At the ML-DFT-PBEsol level, Mg2Ru3 (Pnma) shows a phonon-limited resistivity at 300 K of 40.9 μΩ cm.

According to ML-DFT (r2SCAN), TbIrPb (P-62m) has a phonon-limited resistivity at 300 K of 69 μΩ cm.

At the ML-DFT (r2SCAN) level, Au3Rh12Ni (P1) shows a phonon-limited resistivity at 300 K of 27.7 μΩ cm.

According to ML-DFT (r2SCAN), Sc9Si4Ir2Pt3 (R-3m) has a phonon-limited resistivity at 300 K of 57 μΩ cm.

According to ML-DFT (r2SCAN), PdMgSr (P-62m) has a phonon-limited resistivity at 300 K of 19.2 μΩ cm.

At the ML-DFT (r2SCAN) level, Co2CrV6Zr9As9 (P-3m1) shows a phonon-limited resistivity at 300 K of 91 μΩ cm.

According to ML-DFT (r2SCAN), Sr2YCu3Pt6 (R-3m) has a phonon-limited resistivity at 300 K of 26.2 μΩ cm.

According to ML-DFT-PBEsol, Pd7IrSb2 (I4/mmm) has a phonon-limited resistivity at 300 K of 21.9 μΩ cm.

According to ML-PBEsol + SOC, Cr3Mo (P4/mmm) has a phonon-limited resistivity at 300 K of 15.5 μΩ cm.

At the ML-PBEsol + SOC level, Zn2SrBaSb4 (Cm) shows a phonon-limited resistivity at 300 K of 73 μΩ cm.

According to ML-DFT (r2SCAN), In4AuSr (Pmma) has a phonon-limited resistivity at 300 K of 31.6 μΩ cm.

At the ML-DFT (r2SCAN) level, Al2Ni3Mg2Li (P4/mmm) shows a phonon-limited resistivity at 300 K of 8.1 μΩ cm.

According to ML-DFT (r2SCAN), Fe3AlN (Pm-3m) has a phonon-limited resistivity at 300 K of 55 μΩ cm.

According to ML-DFT (r2SCAN), La2Ge3Ga5 (Immm) has a phonon-limited resistivity at 300 K of 37.6 μΩ cm.

At the ML-DFT (r2SCAN) level, PdFe2Zn3Mg2 (R3m) shows a phonon-limited resistivity at 300 K of 21.3 μΩ cm.

At the ML-DFT-PBEsol level, ScZr2C2 (Immm) shows a phonon-limited resistivity at 300 K of 21.2 μΩ cm.

At the ML-DFT-PBEsol level, CoGa3 (P-4m2) shows a phonon-limited resistivity at 300 K of 59 μΩ cm.

According to ML-DFT-PBEsol, PtPd4Ag4Na8Rb (Cc) has a phonon-limited resistivity at 300 K of 12.9 μΩ cm.

According to ML-DFT (r2SCAN), Ga4Co3BPdRu3 (Pmmm) has a phonon-limited resistivity at 300 K of 22.0 μΩ cm.

At the ML-DFT (r2SCAN) level, Sc9Zn4SiAg6Ir3 (P4/nmm) shows a phonon-limited resistivity at 300 K of 47 μΩ cm.

At the ML-DFT (r2SCAN) level, La5Au3Sc2 (Cmc2_1) shows a phonon-limited resistivity at 300 K of 239 μΩ cm.

At the ML-DFT (r2SCAN) level, Zr3CaN4 (P6_3/mmc) shows a phonon-limited resistivity at 300 K of 39.5 μΩ cm.

At the ML-DFT-PBEsol level, Pt3Ir3Cu2 (Cmmm) shows a phonon-limited resistivity at 300 K of 15.3 μΩ cm.

At the ML-DFT (r2SCAN) level, Ga2Au5Sr2 (P-1) shows a phonon-limited resistivity at 300 K of 51 μΩ cm.

At the ML-PBEsol + SOC level, Au6NiPm3Sr2 (Amm2) shows a phonon-limited resistivity at 300 K of 37.4 μΩ cm.

According to ML-PBEsol + SOC, Ru8Fe (I4/mmm) has a phonon-limited resistivity at 300 K of 26.6 μΩ cm.

At the ML-DFT (r2SCAN) level, Ir2BaSi2 (I4/mmm) shows a phonon-limited resistivity at 300 K of 19.3 μΩ cm.

According to ML-DFT-PBEsol, Sn2Co21B6 (Fm-3m) has a phonon-limited resistivity at 300 K of 64 μΩ cm.

At the ML-DFT (r2SCAN) level, Li2Ti2ZnPd6 (P1) shows a phonon-limited resistivity at 300 K of 38.8 μΩ cm.

At the ML-DFT (r2SCAN) level, Bi4Sc5O (I4/m) shows a phonon-limited resistivity at 300 K of 51 μΩ cm.

At the ML-DFT (r2SCAN) level, PrRu3B2 (P6/mmm) shows a phonon-limited resistivity at 300 K of 34.7 μΩ cm.

At the ML-DFT (r2SCAN) level, BeGaGe (P-6m2) shows a phonon-limited resistivity at 300 K of 13.0 μΩ cm.